Surrogate-model predictions

When tetragonal TiAl(101)/cubic Rb2O(111) is calculated with ML-r2SCAN+rVV10 (remark: this method failed a lab check: work of separation), the work of separation (WoS) is 0.48 J m⁻².
We ran ML-r2SCAN+rVV10 on cubic Co2MnGa(110)/hexagonal Ti3Se4(10-10) and found that its work of separation (WoS) is 1.89 J m⁻².
When Cu3Au-type HfIr3(100)/hexagonal LaZn5(0001) is calculated with ML-r2SCAN+rVV10, the work of separation (WoS) is 4.69 J m⁻².
When CsCl-type ErMg(100)/orthorhombic YSi(111) is calculated with ML-r2SCAN+rVV10, the work of separation (WoS) is 2.13 J m⁻².
We ran ML-r2SCAN+rVV10 on cubic ScPt(110)/rhombohedral KErTe2(10-11) (remark: this method failed a lab check: work of separation) and found that its work of separation (WoS) is 0.81 J m⁻².
We ran ML-r2SCAN+rVV10 on orthorhombic Si2N2O(110)/orthorhombic BeSiN2(010) and found that its work of separation (WoS) is 4.45 J m⁻².
We ran ML-r2SCAN+rVV10 on hexagonal Mo2GaC(0001)/AlB2-type ThNi2(0001) and found that its work of separation (WoS) is 5.01 J m⁻².
When zinc-blende BN(111)A/SiO2(101) (I-42d) is calculated with ML-r2SCAN+rVV10, the work of separation (WoS) is 3.4 J m⁻².
We ran ML-r2SCAN+rVV10 on P6/mmm YCu5(11-21) on Pnma BaCu2Se2(001) (remark: this method failed a lab check: work of separation) and found that its work of separation (WoS) is 2.65 J m⁻².
We ran ML-r2SCAN+rVV10 on Pm-3m YAg(111) on F-43m HoNiSb(110) (remark: this method failed a lab check: work of separation) and found that its work of separation (WoS) is 2.16 J m⁻².
When Pm-3m SrHg(100) on I4/mmm La2O2Te(101) is calculated with ML-r2SCAN+rVV10 (remark: this method failed a lab check: work of separation), the work of separation (WoS) is 0.77 J m⁻².
We ran ML-r2SCAN+rVV10 on hexagonal Tb(10-10)/Mn5Si3-type Ti5Si3(10-11) and found that its work of separation (WoS) is 2.91 J m⁻².
When AlB2-type YbSi2(10-11)/hexagonal Mg(10-10) is calculated with ML-r2SCAN+rVV10, the work of separation (WoS) is 1.42 J m⁻².
We ran ML-r2SCAN+rVV10 on NaCl-type GdSb(100)/B35 CoSn(0001) and found that its work of separation (WoS) is 2.23 J m⁻².
When Im-3m Na(110) on I4/mcm Ir3Si(101) is calculated with ML-r2SCAN+rVV10, the work of separation (WoS) is 1.81 J m⁻².
We ran ML-r2SCAN+rVV10 on tetragonal NbPd3(112)/L12 Ni3Si(111) and found that its work of separation (WoS) is 3.98 J m⁻².
When cubic YH2(110)/tetragonal ZrS(001) is calculated with ML-r2SCAN+rVV10, the work of separation (WoS) is 1.35 J m⁻².
When tetragonal Ba2Nb5O9(001)/trigonal Sc2C(0001) is calculated with ML-r2SCAN+rVV10, the work of separation (WoS) is 2.34 J m⁻².
When the W(110)–YB-terminated aluminium diboride-structured YB2(11−21) interface is calculated with ML-r2SCAN+rVV10 (remark: this method has passed no lab check, and failed one on pairs that react), the interfacial cleavage energy is 4.48 J m⁻².
We ran ML-r2SCAN+rVV10 on bct In(101)/cubic TiRu(100) and found that its work of separation (WoS) is 3.76 J m⁻².
When cubic GaP(111)B/rhombohedral Sb2Te3(0001) is calculated with ML-r2SCAN+rVV10, the work of separation (WoS) is 0.45 J m⁻².
We ran ML-r2SCAN+rVV10 on face-centered cubic Rh(100)/tetragonal MnO2(110) (remark: this method failed a lab check: work of separation) and found that its work of separation (WoS) is 2.23 J m⁻².
When anosovite-type Ta3N5(001)/orthorhombic FeP2(001) is calculated with ML-r2SCAN+rVV10, the work of separation (WoS) is 2.22 J m⁻².
We ran ML-r2SCAN+rVV10 on D8m W5Si3(100)/B1 CdO(100) (remark: this method failed a lab check: work of separation) and found that its work of separation (WoS) is 2.48 J m⁻².
We ran ML-r2SCAN+rVV10 on P-3c1 Mg4Nb2O9(0001) on P63/mmc WSe2(0001) and found that its work of separation (WoS) is 0.47 J m⁻².
When Pnma NiSi(011) on P2/c MgWO4(010) is calculated with ML-r2SCAN+rVV10 (remark: this method failed a lab check: work of separation), the work of separation (WoS) is 0.93 J m⁻².
We ran ML-r2SCAN+rVV10 on tetragonal FeNi(100)/ζ-Fe2N-type V2C(110) and found that its work of separation (WoS) is 4.68 J m⁻².
We ran ML-r2SCAN+rVV10 on the Be(0001)–B-type pentoxide-structured Ta2O5(111) interface (remark: this method failed a lab check: a work of adhesion's change between two substrates) and found that its interfacial cleavage energy is 0.73 J m⁻².
We ran ML-r2SCAN+rVV10 on β-Co(111)/hexagonal SrAgP(10-12) (remark: this method failed a lab check: work of separation) and found that its work of separation (WoS) is 2.12 J m⁻².
We ran ML-r2SCAN+rVV10 on L12 VRh3(110)/cubic TiN(100) and found that its work of separation (WoS) is 2.87 J m⁻².
When trigonal SiTe2(10-10)/CrB-type TaB(111) is calculated with ML-r2SCAN+rVV10, the work of separation (WoS) is 2.35 J m⁻².
When cubic InP(110)/orthorhombic LaInO3(100) is calculated with ML-r2SCAN+rVV10, the work of separation (WoS) is 1.31 J m⁻².